Estimates, from a fitted model

# ML-estimated forbidden gap [electron volts]; ML-estimated enthalpy of formation from the elements [eV/atom]; ML-estimated low-frequency dielectric constant; ML-estimated bulk modulus [GPa]; ML-estimated Debye temperature [kelvins]
BaNi0.1Mg0.9F4 = 6.45 -3.9 10.0 59 361
Li6NO5Br (No. 216) = 4.56 -1.6 6.5 41.8 425
KLaSnO4 (No. 129) = 4.45 -2.7 15.8 105 418
Ag5P0.94Sb0.06S4Cl2 = 2.66 -0.38 11.5 35.5 158
Si2S3 = 3.23 -0.73 7.0 19.1 258
Eu7As4S13 = 1.67 -1.5 13.0 40.1 238
InAs0.12Sb1.88S4Cl = 1.84 -0.53 46.7 28.7 209
La0.03Dy2.97Mg0.5SiS7 (P63) = 2.70 -1.9 15.1 74 307
Ag2ZnSi0.8Ti0.2O4 (No. 82) = 2.63 -1.7 10.6 106 276
Lu0.74Nd0.26O4V = 3.60 -3.1 11.1 133 399
Y1.8In0.2O3 = 5.37 -3.7 12.6 150 481
La0.9Ho0.1Zn3As3 = 0.29 -0.67 24.3 66 289
AgSbAs2Se6 = 1.28 -0.15 34.2 29.8 172
RbBiSe1.8Te0.2 (No. 2) = 0.75 -0.75 30.9 28.3 162
Zn0.75Cd0.25F2 = 7.14 -2.6 8.0 96 363
CuHgSbS4 (No. 7) = 1.21 -0.26 19.8 39.0 199
KTa3Se2O12 = 3.98 -2.3 29.7 62 313
NaMnTe2O6 = 3.01 -1.6 13.7 55 320
Rb3Nb2AsTe11 = 0.79 -0.56 15.0 18.3 142
EuCu0.6Au0.4SF = 1.91 -2.3 13.2 75 239
Bi4Ti0.66Si2.34O12 = 3.72 -2.2 29.8 74 351
Mg0.14Ni0.86O = 3.88 -1.5 11.2 185 622
ZnTe2(ON)2 = 2.36 -0.32 10.0 25.7 194
Ba0.8Sr0.2ZnSO = 3.70 -2.1 14.3 68 299